Estimates, from a fitted model

Columns: ML-estimated compression modulus [GPa]; ML-estimated Debye temperature θ_D [K]
zinc metagermanate is 195 491
EuO₄Sm₂ is 115 354
Ba₃GaO₉Sb₂ is 123 377
calcium monohydride is 37.0 430
BaF₇KMg₂ is 60 399
Mn₀.₉Te₀.₁Ge is 103 402
Ir₃Ti₂ is 270 338
AlNaO₁₀Si₄ is 63 537
SrLa2Ga2O7 (I4/mmm) is 145 478
F₄MnPd is 79 313
Rb6K4Mg3C8O24 is 43.8 344
Ni₃O₅Zn is 183 451
FPd is 88 249
HfSbSn is 95 268
H₄Mn₂O is 51 452
Mg0.94Sn0.06 is 37.2 361
EuF₁₁Mg₂P is 42.4 376
F₆FeMg₂ is 99 555
Y₀.₉₉₂La₀.₀₀₈V₀.₉₉₄Nb₀.₀₀₆O₄ is 132 472
Pd₃Te (Pm3̄m) is 132 188
Pb₂Se₃ is 38.7 148
GdO₀.₁₅Cl₂.₈₅ is 41.1 222
Sr₀.₉₂Ni₄As₁₀.₉Sn₁.₁ is 97 317
BCoHg is 111 289